Machine-learning estimates, not calculations

## ZB indium(III) phosphide, substitutional Zn impurity at the In site complexed with a substitutional Ti impurity at the In site (Zn_In–Ti_In)
surrogate DFT-HSE06 results
E_bind (neutral defects, positive = bound): 1.33 eV

## monoclinic ordered Hf₀.₅Zr₀.₅O₂ [#7], substitutional Mg impurity at the Zr site complexed with a Hf-on-O antisite (Mg_Zr–Hf_O), modeled as an ordered alloy
surrogate DFT-HSE06 results
E_bind (Hf_O[-1] + Mg_Zr[-2] -> (Hf_O-Mg_Zr)[-3], positive = bound): 0.22 eV

## 4H-silicon carbide [#186], substitutional N impurity at the C site complexed with a substitutional Cl impurity at the C site (N_C–Cl_C)
estimated DFT-HSE06 results
E_bind (Cl_C[-1] + N_C[+1] + e⁻ -> (Cl_C-N_C)[-1], positive = bound): 0.82 eV

## tetragonal zirconium orthosilicate (ZrSiO₄) [#141], diffusion of O-site Br via O vacancies, zircon-type, +1 charge state
ML-estimated DFT-r2SCAN results
migration barrier: 3.96 eV

## HfO2 [Pca21], Si on O's site next to interstitial Na
ML-predicted DFT-HSE06 results
E_bind (neutral defects, positive = bound): 2.89 eV

## 2H-tungsten diselenide, substitutional Sc impurity at the W site complexed with a substitutional C impurity at the Se site (Sc_W–C_Se)
ML-estimated DFT-HSE06 results
remark: shallow levels aren't counted
Ec − ε(+1/0): 1.29 eV

## Cu2O [Pn-3m], Hf migration by the interstitial mechanism, cuprite, charge +4
estimated DFT-HSE06 results
migration barrier: 1.09 eV

## hexagonal silicon nitride (Si₃N₄) [#176], Pdᵢ migration, β-phase, +2 charge state
ML-estimated DFT-r2SCAN results
migration barrier: 0.39 eV

## tetragonal STO, interstitial Be atom complexed with the Ti vacancy (Beᵢ–V_Ti)
surrogate DFT-HSE06 results
E_bind (V_Ti[-1] + Beᵢ[+2] -> (V_Ti-Beᵢ)[+1], positive = bound): 1.36 eV

## theta-Al2O3 [C2/m], Cl on O's site next to Si on O's site
estimated DFT-HSE06 results
remark: shallow levels aren't counted
ε(0/-1) − Ev: 4.38 eV

## rutile SnO2 [P42/mnm], As on O's site next to Br on O's site
surrogate DFT-HSE06 results
remark: shallow levels aren't counted
Ec − ε(+1/0): 0.89 eV

## hexagonal germania, substitutional Ti impurity at the Ge site complexed with a substitutional Hf impurity at the Ge site (Ti_Ge–Hf_Ge)
ML-predicted DFT-HSE06 results
remark: shallow levels aren't counted
ε(+1/0) − Ev: 0.59 eV

## wurtzite ZnO [P63mc], Ag on Zn's site next to Te on O's site
ML-DFT-HSE06 results
E_bind (Ag_Zn[0] + Te_O[0] -> (Ag_Zn-Te_O)[0], positive = bound): 0.77 eV

## monoclinic zirconium dioxide [#14], native O interstitial complexed with a substitutional Na impurity at the Zr site (Oᵢ–Na_Zr)
estimated DFT-HSE06 results
E_bind (Na_Zr[-3] + Oᵢ[-2] -> (Na_Zr-Oᵢ)[-5], positive = bound): -0.59 eV

## beta-gallium(III) oxide, substitutional Zn impurity at the Ga site complexed with a substitutional Na impurity at the Ga site (Zn_Ga–Na_Ga)
ML-predicted DFT-HSE06 results
E_bind (Na_Ga[-2] + Zn_Ga[-1] -> (Na_Ga-Zn_Ga)[-3], positive = bound): -0.81 eV

## diamond-cubic Ge [Fd-3m], Te on Ge's site next to vanadium (V, which isn't a vacancy) on Ge's site
estimated DFT-HSE06 results
E_bind (Te_Ge[+2] + vanadium_Ge[-1] -> (Te_Ge-vanadium_Ge)[+1], positive = bound): 1.18 eV

## α-quartz silicon dioxide [#154], interstitial N atom complexed with a substitutional Al impurity at the Si site (Nᵢ–Al_Si)
ML-DFT-HSE06 results
remark: shallow levels aren't counted
ε(0/-1) − Ev: 4.2 eV

## diamond cubic silicon [#227], substitutional Ti complexed with substitutional S (Ti_Si–S_Si)
ML-DFT-HSE06 results
E_bind (S_Si[+1] + Ti_Si[0] -> (S_Si-Ti_Si)[+1], positive = bound): 0.78 eV

## TaC [Fm-3m], As migration by the vacancy mechanism, rock-salt, on C's site, paired with a vacancy of C
estimated DFT-r2SCAN results
migration barrier: 3.9 eV

## C [Fd-3m], As on C's site next to interstitial Fe
ML-predicted DFT-HSE06 results
E_bind (As_C[+1] + Feᵢ[0] -> (As_C-Feᵢ)[+1], positive = bound): 0.35 eV

## zinc-blende ZnS [F-43m], vacancy of S next to interstitial O
ML-estimated DFT-HSE06 results
E_bind (EF at midgap, positive = bound): 2.56 eV

## rock-salt magnesia, interstitial Li atom complexed with an interstitial K atom (Liᵢ–Kᵢ)
ML-predicted DFT-HSE06 results
E_bind (Kᵢ[+1] + Liᵢ[+1] + 2 e⁻ -> (Kᵢ-Liᵢ)[0], positive = bound): -0.07 eV

## YOF [R-3m], Sn migration by the interstitial mechanism, rhombohedral, charge +2
ML-DFT-r2SCAN results
migration barrier: 2.06 eV

## cubic calcium fluoride, interstitial Cu atom complexed with a substitutional Ag impurity at the Ca site (Cuᵢ–Ag_Ca)
ML-predicted DFT-HSE06 results
E_bind (Ag_Ca[-1] + Cuᵢ[+2] -> (Ag_Ca-Cuᵢ)[+1], positive = bound): 1.58 eV

## monoclinic IGZO (InGaZnO₄) [#10], Zn vacancy complexed with a substitutional Cd impurity at the Ga site (V_Zn–Cd_Ga), modeled as an ordered alloy
ML-DFT-HSE06 results
remark: shallow levels aren't counted
ε(-2/-3) − Ev: 1.68 eV

## cubic cerium dioxide, substitutional F impurity at the O site complexed with a substitutional Al impurity at the Ce site (F_O–Al_Ce)
ML-predicted DFT-HSE06 results
remark: shallow levels aren't counted
Ec − ε(+2/0): 2.76 eV

## wurtzite aluminum nitride, interstitial Cr atom complexed with a substitutional Sc impurity at the Al site (Crᵢ–Sc_Al)
ML-estimated DFT-HSE06 results
E_bind (Sc_Al[0] + Crᵢ[+1] -> (Sc_Al-Crᵢ)[+1], positive = bound): 0.33 eV

## c-indium(III) oxide, interstitial Mn atom complexed with a substitutional Nb impurity at the In site (Mnᵢ–Nb_In)
estimated DFT-HSE06 results
E_bind (Nb_In[+2] + Mnᵢ[+3] -> (Nb_In-Mnᵢ)[+5], positive = bound): -1.7 eV

## zinc-blende Si₀.₅Ge₀.₅, substitutional vanadium impurity at the Ge site complexed with a substitutional N impurity at the Si site, modeled as an ordered alloy
ML-DFT-HSE06 results
remark: shallow levels aren't counted
ε(0/-1) − Ev: 0.84 eV

## Si2N2O [Cmc21], B on Si's site next to interstitial K
ML-predicted DFT-HSE06 results
E_bind (B_Si[-1] + Kᵢ[-1] -> (B_Si-Kᵢ)[-2], positive = bound): -0.29 eV

## tetragonal titania (TiO₂) [#136], Pdᵢ migration, rutile, neutral
ML-DFT-r2SCAN results
migration barrier: 0.7 eV

## wurtzite beryllia [#186], interstitial H atom complexed with a substitutional Te impurity at the O site (Hᵢ–Te_O)
surrogate DFT-HSE06 results
remark: shallow levels aren't counted
ε(-1/-3) − Ev: 9.38 eV